# Neural-network predictions for possibly hypothetical materials (not first-principles results)

| Crystal | Space group | Method | Bulk over shear modulus |
|---|---|---|---|
| lutetium(III) hydroxide | P63/m, No. 176 | ML-DFT-r2SCAN | 2.23 |
| MgIr2O6 | P42/mnm | ML-DFT-r2SCAN | 2.25 |
| Al3F9Sr | P21/m, No. 11 | ML-r2SCAN+U | 1.83 |
| AsCuLuO5 | P21/c, No. 14 | ML-DFT-r2SCAN | 2.27 |
| Ge2MnPd7Si2VY3 | I-4, No. 82 | ML-DFT-r2SCAN | 2.84 |
| La3Mn3Ni7Pd3 | Imm2 | ML-DFT-r2SCAN | 2.71 |
| CuIn4PtSr2 | Amm2, No. 38 | ML-DFT-r2SCAN | 1.83 |
| CaMg2PdAu | I4/mmm | ML-DFT-r2SCAN | 3.29 |
| Au2V3 | I4/mmm, No. 139 | ML-DFT-r2SCAN | 2.80 |
| CHf5N6 | C2/m, No. 12 | ML-DFT-r2SCAN | 1.70 |
| Al3Bi2Mo3P6 | I-4, No. 82 | ML-DFT-r2SCAN | 1.79 |
| Cu3O8Sc2Ti | Pmn21, No. 31 | ML-DFT-r2SCAN | 2.39 |
| Ge6Mn6Te | P6/mmm, No. 191 | ML-DFT-r2SCAN | 1.39 |
| Ag4ScZn8 | I4/mmm, No. 139 | ML-DFT-r2SCAN | 2.99 |
| Ga3Mg2NiRh4 | P-4m2, No. 115 | ML-DFT-r2SCAN | 2.86 |
| AuNb14In | P4/mmm | ML-DFT-r2SCAN | 3.66 |
| ClGaO2 | C2221, No. 20 | ML-DFT-r2SCAN | 1.60 |
| BiCaTl2 | P4/mmm, No. 123 | ML-r2SCAN+rVV10 | 3.22 |
| SrSiP2 | P-1 | ML-DFT-r2SCAN | 1.89 |
| Ba5Fe2Sn | I4/mcm, No. 140 | ML-DFT-r2SCAN | 1.94 |
| Ru3UZn2 | P21/m, No. 11 | ML-DFT-r2SCAN | 3.03 |
| PdSSc4Se2 | P2/m, No. 10 | ML-DFT-r2SCAN | 2.01 |
| Ni6RuV2 | C2/m, No. 12 | ML-DFT-r2SCAN | 2.34 |
| CuMn4Mo4Rh10Zn | P321, No. 150 | ML-DFT-r2SCAN | 2.34 |
| Fe3Mo3Pd2Ru4Zn6 | P4/mmm, No. 123 | ML-DFT-r2SCAN | 2.49 |
| Fe2Ga10Ni3Rh4Sc9Zn7 | Cmmm, No. 65 | ML-DFT-r2SCAN | 2.08 |
| MgPd2Li9 | I41/amd | ML-DFT-r2SCAN | 2.58 |
| Rh6CuZn2 | C2/m | ML-DFT-r2SCAN | 2.50 |
| Ti3InPt2C | Fd-3m | ML-DFT-r2SCAN | 2.48 |
| Ag15As8P4Se3 | I4/m, No. 87 | ML-DFT-r2SCAN | 3.70 |
| Hf2MgPd4Ti | I4/mmm, No. 139 | ML-DFT-r2SCAN | 4.16 |
| BiCaRh | P4/nmm, No. 129 | ML-r2SCAN+rVV10 | 2.54 |